All results below come from a machine-learned surrogate that estimates what the named method would give; none is a calculation or measurement. Some random noise has been added.

Estimated HSE06 predicts the pair binding energy (neutral charge states, negative if unbound) for the first-neighbour pair formed by Cd at a site normally held by Ge and the Cd-on-Si substitution in SiGe, ordered as zinc blende (the real alloy is random) to be 1.28 eV.
Q: What is the estimated HSE06 binding energy (drop in energy from two distant neutral defects to one neutral pair) for an interstitial Mo atom next to a single Mo atom replacing Ge in Ge (Fd-3m)? A: 2.5 eV.
What does estimated HSE06 give for the association energy (energy released on pairing, with all species neutral) of the nearest-neighbour configuration of interstitial Hf and one Ag atom in place of a host Ge atom in SiGe, ordered as zinc blende (the real alloy is random)? 2.4 eV.
Within the estimated HSE06 approximation, the binding energy (cost of moving the two defects far apart, all species neutral) for W at an interstitial site in the first coordination shell of Au substituting for Si in silicon takes the value 1.5 eV.
Note that the estimated HSE06 binding energy for the first-neighbour pair formed by F at an interstitial site and the Pt_i defect in germanium (remark: all defects neutral) is 1.5 eV.
Going by estimated HSE06, the association energy (energy released on pairing, with all species neutral) for Na at a site normally held by Si and substitutional Sb on the Ge site side by side in SiGe (F-43m) should be 2.1 eV.
Note on the Cl_i defect with interstitial Ta as its nearest neighbour in germanium (remark: all defects neutral): defect-pair binding energy with estimated HSE06 is 0.3 eV.
Estimated HSE06 pair stabilization energy (energy saved by combining two neutral defects into a neutral complex) for the Co_i defect paired with substitutional Pd at nearest-neighbour distance in germanium: 1.6 eV.
Using estimated HSE06, we find that the binding energy (energy released when two neutral defects form a neutral pair) for a single Co interstitial and interstitial Mo on neighbouring sites in silicon is 1.6 eV.
Applied to a cluster of one C and two In substituted next to a vacancy in silicon, estimated HSE06 gives the total complex binding energy (summed formation energies of the neutral constituents minus that of the neutral cluster) as 4.1 eV.
Result for a vacancy with three P on neighbouring lattice sites in germanium after capturing an extra B atom between lattice sites (remark: all defects neutral), estimated HSE06 level, interstitial-to-cluster binding energy: 3.8 eV.
